These calculated values have been blurred a little, so none is exact

1. ferroelectric orthorhombic HfO2, nearest-neighbour configuration of an interstitial H atom and Mg occupying one Hf site: approximate HSE06 thermodynamic -1/-3 level above the valence band 4.74 eV